ML-r²SCAN predicts that the a-SiO2/a-HfO2 interface with Ba–Pm oxide interlayer (cation ratio 50:50) (remark: a learned potential made the glass; this method failed a lab check; the HfO2 is largely crystalline) has a shift in threshold voltage of -1.02 V.
ML-r²SCAN+rVV10 gives the NiSi (011)–Al (111) interface (remark: this method failed a lab check) an ideal work of separation (W_sep) of 2.3 J/m².
ML-r²SCAN with hybrid band edges gives 1L MoTe2 with an a-GaNbO4 overlayer (remark: a learned potential made the glass; this method failed a lab check) a conduction-band edge of GaNbO4 above that of MoTe2 of 0.3 eV.
ML-r²SCAN with HSE06 band edges predicts that RhAs on AlN(0001) (remark: this method failed a lab check) has an electron Schottky barrier of 2.4 eV.
ML-r²SCAN with HSE06 band edges gives Lu3Si5 on top of H-terminated diamond (111) (remark: this method failed a lab check) an electron Schottky barrier of 4.6 eV.
ML-HSE06 on a learned potential's paths gives Mg vacancy migration in Mg8HgSe7S2 (F-43m, cubic) (ion charge: 2, path: the easiest) a migration energy of 0.8 eV.
ML-r²SCAN predicts that LiCu2Zn (P312, trigonal) has a formation enthalpy of -0.1 eV per atom.
ML-r²SCAN+rVV10 gives bilayer NbOCl2 (remark: this method failed a lab check) an interfacial work of separation of 0.22 J/m².
ML-r²SCAN predicts that a dilute Co solute in Mn (I-43m) has an E_sol relative to the pure solute element of -0.3 eV.
ML-r²SCAN predicts that Cl2In (P-6m2) has a predicted bandgap energy of 2.4 eV.
ML-r²SCAN+rVV10 predicts that Mg2InPSe2 (P3m1, trigonal) (temperature: 300) has an average LTC at room temperature excluding isotope scattering, from r2SCAN Boltzmann transport calculations of 17 W/m·K.
ML-r²SCAN+rVV10 gives K3Sc2SbS6 (P-1, triclinic) a modulus of elasticity in shear of 27 GPa.
ML-r²SCAN predicts that a solid solution of ruthenium in tantalum at a temperature of 600 K has a GB segregation free energy of -0.4 eV.
ML-r²SCAN gives the (0001) surface of Zr4C2SnBr2 (P63/mmc) an E_vac − EF of 4.0 eV.
ML-r²SCAN gives Rh2RuO5 (Pnnm, orthorhombic) a predicted bandgap energy of 0.0 eV.
ML-r²SCAN and r²SCAN+rVV10 predicts that Mg2GeMo2Se8 (P-3m1) has a low-frequency dielectric constant of 16.
ML-r²SCAN predicts that ordered In0.5Ga0.5Sb (P-4m2, tetragonal) (at 300 K) has a phonon thermal conductivity of the isotopically pure crystal of 14 W/m·K.
ML-HSE06+SOC gives the InGaP (87.5% In)/AlAs heterojunction, strained to InP (001) (remark: this method failed a lab check) a conduction-band edge of AlAs above that of In0.875Ga0.125P of 0.3 eV.
ML-r²SCAN+rVV10 predicts that the Mo2C (101)–Cu (111) interface (remark: this method failed a lab check) has an ideal work of separation (W_sep) of 3.3 J/m².
ML-r²SCAN with HSE06 band edges predicts that H in an interstitial position in NaAuS (Ccc2, orthorhombic) (in the growth that favours it most) (remark: further charges may be stable) has a defect formation energy E^f for a mid-gap Fermi level of 1.9 eV.
ML-r²SCAN with HSE06 band edges gives a Ba-on-Ca antisite defect in CaBa2N2 (P-3m1, trigonal) (in the growth that favours it most) (remark: further charges may be stable) a defect formation energy E^f for a mid-gap Fermi level of 0.3 eV.
an ML model of a dielectric-dependent hybrid+SOC gives the β-(In0.125Ga0.875)2O3/β-(Al0.375Ga0.625)2O3 heterojunction, strained to β-Al1.5Ga0.5O3 (010) (remark: this method failed a lab check) a conduction-band edge of β-Al0.75Ga1.25O3 above that of β-In0.25Ga1.75O3 of 1.2 eV.
ML-r²SCAN with HSE06 band edges gives S vacancy in Cu2HgSiS4 (I-42m) (in the growth that favours it most) (remark: further charges may be stable) a defect formation energy E^f for a mid-gap Fermi level of 1.3 eV.
ML-r²SCAN predicts that a HoZr2N3(001) slab (I4/mmm, tetragonal) has a γ_surf of 1.4 J/m².